* Ir(111)–Hf-terminated orthorhombic perovskite-structured SrHfO₃(101) interface: ML-r2SCAN+rVV10 (remark: this method failed a lab check) interface separation energy 1.58 J/m^2